Estimated by a model fitted to DFT

crystal  symmetry  system  method  remark  -1/-2 level relative to the VBM [eV]
monoclinic HfO2  P21/c  Fe_Hf-F_i pair  ML-estimated HSE06  shallow levels aren't counted  1.93